Task: estimate the ML-r2SCAN result for Li2LuWO4(PO4) (Ibca).
Answer: effective mass of holes 11.4 m_e